# Estimates from a network trained on simulations for materials that may not exist (not calculations)

Compound, Method, Remark, Result
PbTe(100)/KCl(100) heterointerface, ML-r2SCAN+rVV10 with HSE06 band edges, -, valence band discontinuity ΔE_v (positive if higher in PbTe) 3.14 eV
KSmS2(10-14)/rhombohedral GeTe(11-20) heterointerface, ML-r2SCAN+rVV10 with HSE06 band edges, 4f levels left out, valence band discontinuity ΔE_v (positive if higher in KSmS2) -1.68 eV
SrO2(001)/Sr3SiO(010) heterointerface, ML-r2SCAN+rVV10 with HSE06 band edges, -, valence band discontinuity ΔE_v (positive if higher in SrO2) -3.46 eV
R-3m RbTbS2(10-14) on P4/nmm BiOCl(001), ML-r2SCAN+rVV10 with HSE06 band edges, 4f levels left out, valence band discontinuity ΔE_v (positive if higher in RbTbS2) 2.82 eV
Pa-3 RuSe2(100) on F-43m AlSb(111)B, ML-r2SCAN+rVV10 with HSE06 band edges, -, valence band discontinuity ΔE_v (positive if higher in RuSe2) -0.71 eV
cubic CdSe(111)A/MgI2(0001) heterointerface, ML-r2SCAN+rVV10 with HSE06 band edges, -, valence band discontinuity ΔE_v (positive if higher in CdSe) 1.63 eV
SrCO3(001)/Rb2O(111) heterointerface, ML-r2SCAN+rVV10 with HSE06 band edges, -, valence band discontinuity ΔE_v (positive if higher in SrCO3) -2.58 eV
P42/mnm GeO2(110) on I-42m Zr3GeO8(101), ML-r2SCAN+rVV10 with HSE06 band edges, -, valence band discontinuity ΔE_v (positive if higher in GeO2) -0.45 eV
Fm-3m HfO2(111) on I-42d CuInS2(101), ML-r2SCAN+rVV10 with HSE06 band edges, -, valence band discontinuity ΔE_v (positive if higher in HfO2) -2.59 eV
Fm-3m KF(100) on R-3m Ba3V2O8(0001), ML-r2SCAN+rVV10 with HSE06 band edges, -, valence band discontinuity ΔE_v (positive if higher in KF) -2.08 eV
NaBr(100)/ScNiSb(100) heterointerface, ML-r2SCAN+rVV10 with HSE06 band edges, -, valence band discontinuity ΔE_v (positive if higher in NaBr) -4.70 eV
"SiGe(110)/tetragonal HfO2(100) heterointerface, coincidence cell 2", ML-r2SCAN+rVV10 with HSE06 band edges, -, valence band discontinuity ΔE_v (positive if higher in SiGe) 4.55 eV
BaI2(100)/Bi2OS2(001) heterointerface, ML-r2SCAN+rVV10 with HSE06 band edges, -, valence band discontinuity ΔE_v (positive if higher in BaI2) -1.08 eV
K2S3(110)/Si(100) heterointerface, ML-r2SCAN+rVV10 with HSE06 band edges, -, valence band discontinuity ΔE_v (positive if higher in K2S3) -0.63 eV
I-42d ZnSiAs2(100) on Pnnm InS(010), ML-r2SCAN+rVV10 with HSE06 band edges, -, valence band discontinuity ΔE_v (positive if higher in ZnSiAs2) 0.67 eV
MoO3(100)/Si(100) heterointerface, ML-r2SCAN+rVV10 with HSE06 band edges, -, valence band discontinuity ΔE_v (positive if higher in MoO3) -2.39 eV
RbLaO2(10-14)/RuSb2(110) heterointerface, ML-r2SCAN+rVV10 with HSE06 band edges, -, valence band discontinuity ΔE_v (positive if higher in RbLaO2) -1.30 eV
"Sr3SiO(100)/CdP2(110) heterointerface, coincidence cell 3", ML-r2SCAN+rVV10 with HSE06 band edges, -, valence band discontinuity ΔE_v (positive if higher in Sr3SiO) 1.16 eV
"AuI(001)/hexagonal CdO(0001)B heterointerface, coincidence cell 3", ML-r2SCAN+rVV10 with HSE06 band edges, -, valence band discontinuity ΔE_v (positive if higher in AuI) 0.50 eV
KCuO2(010)/CuInSe2(103) heterointerface, ML-r2SCAN+rVV10 with HSE06 band edges, -, valence band discontinuity ΔE_v (positive if higher in KCuO2) -0.40 eV
Mg3Nb6O11(11-20)/AlInAs2(100) [zincblende (110)] heterointerface, ML-r2SCAN+rVV10 with HSE06 band edges, -, valence band discontinuity ΔE_v (positive if higher in Mg3Nb6O11) 0.16 eV
SmSI(0001)/Sr2NBr(10-14) heterointerface, ML-r2SCAN+rVV10 with HSE06 band edges, 4f levels left out, valence band discontinuity ΔE_v (positive if higher in SmSI) -2.14 eV
NaF(100)/ScAuSn(100) heterointerface, ML-r2SCAN+rVV10 with HSE06 band edges, -, valence band discontinuity ΔE_v (positive if higher in NaF) -6.37 eV
Si(110)/K3OI(100) heterointerface, ML-r2SCAN+rVV10 with HSE06 band edges, -, valence band discontinuity ΔE_v (positive if higher in Si) 1.14 eV